These calculated values have been blurred a little, so none is exact

ZnTe, complex formed by a chlorine-on-tellurium substitution and a nitrogen-on-tellurium substitution
functional: approximate HSE06
remark: the host may rearrange around Cl_Te–N_Te(-2); the host may rearrange around Cl_Te(-1)
binding energy of the complex (energy cost of separating the pair) for (Cl_Te-N_Te)²⁻ from Cl_Te⁻ + N_Te⁻: -0.06 eV